Approximate values from a learned model for real and hypothetical materials (not simulated directly).

In0.1875Ga0.8125As0.5P0.5/AlP0.5As0.5 heterojunction grown on GaAs(110) by ML-HSE06 with spin–orbit coupling (remark: this method failed a lab check) -> ΔE_v (In0.1875Ga0.8125As0.5P0.5 relative to AlAs0.5P0.5) 0.5 eV
InAs/Ga0.8125In0.1875As heterojunction grown on InAs(110) by ML-HSE06 with spin–orbit coupling (remark: this method failed a lab check) -> ΔE_v (InAs relative to In0.1875Ga0.8125As) -0.2 eV
ZnO/Al0.375Ga0.625N on GaN(0001) by ML-HSE06 with spin–orbit coupling (remark: this method failed a lab check) -> ΔE_v (ZnO relative to Al0.375Ga0.625N) 0.3 eV
AlSb0.6875As0.3125/Hg0.125Cd0.6875Mg0.1875Se heterojunction grown on Hg0.625Cd0.375S(001) by ML-HSE06 with spin–orbit coupling (remark: this method failed a lab check) -> ΔE_v (AlAs0.3125Sb0.6875 relative to Hg0.125Cd0.6875Mg0.1875Se) 1.1 eV
Al0.5Ga0.5As0.625Sb0.375/Al0.4375In0.5625As heterojunction grown on InP(001) by ML-HSE06 with spin–orbit coupling (remark: this method failed a lab check) -> ΔE_v (Al0.5Ga0.5As0.625Sb0.375 relative to In0.5625Al0.4375As) 0.4 eV
In0.8125Ga0.1875As0.875Sb0.125/In0.5625Al0.1875Ga0.25As heterojunction grown on In0.125Al0.875Sb(001) by ML-HSE06 with spin–orbit coupling (remark: this method failed a lab check) -> ΔE_v (In0.8125Ga0.1875As0.875Sb0.125 relative to In0.5625Al0.1875Ga0.25As) 0.1 eV
In0.0625Al0.75Ga0.1875Sb/Al0.4375In0.5625As heterojunction grown on GaSb(001) by ML-HSE06 with spin–orbit coupling (remark: this method failed a lab check) -> ΔE_v (In0.0625Al0.75Ga0.1875Sb relative to In0.5625Al0.4375As) 0.4 eV
GaAs/Al0.25In0.75P heterojunction grown on Al0.9375Ga0.0625P(001) by ML-HSE06 with spin–orbit coupling (remark: this method failed a lab check) -> ΔE_v (GaAs relative to In0.75Al0.25P) 0.5 eV
Ga0.625In0.375As/In0.0625Al0.0625Ga0.875As heterojunction grown on In0.25Al0.75As(001) by ML-HSE06 with spin–orbit coupling (remark: this method failed a lab check) -> ΔE_v (In0.375Ga0.625As relative to In0.0625Al0.0625Ga0.875As) 0.0 eV
AlSb0.3125As0.6875/Mg0.875Cd0.125Se heterojunction grown on AlP(110) by ML-HSE06 with spin–orbit coupling (remark: this method failed a lab check) -> ΔE_v (AlAs0.6875Sb0.3125 relative to Cd0.125Mg0.875Se) 1.9 eV
Ga0.125In0.875As/AlSb0.75As0.25 heterojunction grown on InAs(110) by ML-HSE06 with spin–orbit coupling (remark: this method failed a lab check) -> ΔE_v (In0.875Ga0.125As relative to AlAs0.25Sb0.75) -0.1 eV
Hg0.625Cd0.375Te/Zn0.0625Cd0.8125Mg0.125Te on CdTe(001) by ML-HSE06 with spin–orbit coupling (remark: this method failed a lab check) -> ΔE_v (Hg0.625Cd0.375Te relative to Zn0.0625Cd0.8125Mg0.125Te) 0.4 eV
Cd0.625Zn0.375Se/In0.3125Al0.6875As0.5Sb0.5 heterojunction grown on InP(001) by ML-HSE06 with spin–orbit coupling (remark: this method failed a lab check) -> ΔE_v (Zn0.375Cd0.625Se relative to In0.3125Al0.6875As0.5Sb0.5) -1.1 eV
Al0.625In0.375P/Mg0.625Zn0.375S heterojunction grown on AlP0.5625Sb0.4375(001) by ML-HSE06 with spin–orbit coupling (remark: this method failed a lab check) -> ΔE_v (In0.375Al0.625P relative to Zn0.375Mg0.625S) 1.3 eV
Ga0.6875In0.3125Sb/In0.5Al0.5As0.75Sb0.25 heterojunction grown on InAs(110) by ML-HSE06 with spin–orbit coupling (remark: this method failed a lab check) -> ΔE_v (In0.3125Ga0.6875Sb relative to In0.5Al0.5As0.75Sb0.25) 0.7 eV
In0.9375Ga0.0625As/In0.3125Ga0.6875Sb on GaSb(001) by ML-HSE06 with spin–orbit coupling (remark: this method failed a lab check) -> ΔE_v (In0.9375Ga0.0625As relative to In0.3125Ga0.6875Sb) -0.7 eV
In0.625Al0.375As0.875P0.125/Al0.0625In0.9375P heterojunction grown on InP(001) by ML-HSE06 with spin–orbit coupling (remark: this method failed a lab check) -> ΔE_v (In0.625Al0.375As0.875P0.125 relative to In0.9375Al0.0625P) 0.2 eV
Si0.40625Ge0.53125Sn0.0625/Ge0.21875Si0.78125 heterojunction grown on Ge(110) by ML-HSE06 with spin–orbit coupling (remark: this method failed a lab check) -> ΔE_v (Si0.40625Ge0.53125Sn0.0625 relative to Si0.78125Ge0.21875) 0.2 eV
In0.125Al0.1875Ga0.6875P/In0.5Al0.5As0.375P0.625 heterojunction grown on GaAs(001) by ML-HSE06 with spin–orbit coupling (remark: this method failed a lab check) -> ΔE_v (In0.125Al0.1875Ga0.6875P relative to In0.5Al0.5As0.375P0.625) 0.0 eV
Ga0.6875Al0.3125N/Al0.875In0.125N heterojunction grown on In0.25Ga0.75N(0001) by ML-HSE06 with spin–orbit coupling (remark: this method failed a lab check) -> ΔE_v (Al0.3125Ga0.6875N relative to In0.125Al0.875N) 0.2 eV
Al0.3125Ga0.6875P0.6875Sb0.3125/MgSe heterojunction grown on GaAs(001) by ML-HSE06 with spin–orbit coupling (remark: this method failed a lab check) -> ΔE_v (Al0.3125Ga0.6875P0.6875Sb0.3125 relative to MgSe) 1.9 eV
Ga0.4375In0.5625As/In0.4375Al0.3125Ga0.25P heterojunction grown on InP(001) by ML-HSE06 with spin–orbit coupling (remark: this method failed a lab check) -> ΔE_v (In0.5625Ga0.4375As relative to In0.4375Al0.3125Ga0.25P) 0.4 eV
ZnTe/Zn0.25Cd0.3125Mg0.4375S0.5Se0.5 on InAs(001) by ML-HSE06 with spin–orbit coupling (remark: this method failed a lab check) -> ΔE_v (ZnTe relative to Zn0.25Cd0.3125Mg0.4375S0.5Se0.5) 1.2 eV
GaP0.25As0.75/Ge0.75Si0.25 heterojunction grown on In0.125Ga0.875P(110) by ML-HSE06 with spin–orbit coupling (remark: this method failed a lab check) -> ΔE_v (GaAs0.75P0.25 relative to Si0.25Ge0.75) -0.5 eV